Task: estimate the ML-r2SCAN+rVV10 result for amorphous Te38Al5Se57 (remark: a learned potential made the glass).
Answer: ΔE_form -0.02 eV atom⁻¹

Task: estimate the ML-r2SCAN+U result for MoTaMg2O6 (space group R3, no. 146) (at 300 K).
Answer: κL (isotopically pure) 9.1 W/m-K

Q: What does ML-r2SCAN+rVV10 give for SnO monolayer on an AuAl2(111) electrode?
A: The ideal work of separation (unrelaxed) is 0.81 J m⁻².

Task: estimate the ML-r2SCAN on a learned potential's paths result for diffusion of interstitial O in InBi2O (space group Cmcm, no. 63) (path: the easiest).
Answer: migration energy 0.56 eV

Q: What does ML-r2SCAN meta-GGA give for amorphous SiO2/HfO2 with an oxide layer of 50% B and 50% Ra (remark: a learned potential made the glass; this method failed a lab check; the HfO2 is largely crystalline)?
A: The threshold voltage shift is -0.931 V.

Q: What does ML-HSE06 hybrid DFT give for AgAlS2 (silver aluminum sulfide) (space group I-42d, no. 122)?
A: The clamped-ion dielectric permittivity ε(∞) is 5.05.

Task: estimate the ML-r2SCAN+rVV10 result for PbLiRh3Te2 (space group R-3m, no. 166).
Answer: formation energy -0.39 eV atom⁻¹

Q: What does ML-r2SCAN with HSE06's shift give for amorphous 75.1HfO2–18.3ZrO2–5.1WO3–1.5Al2O3 (mol%) (remark: a learned potential made the glass; this method failed a lab check)?
A: The estimated Tauc gap is 4.57 eV.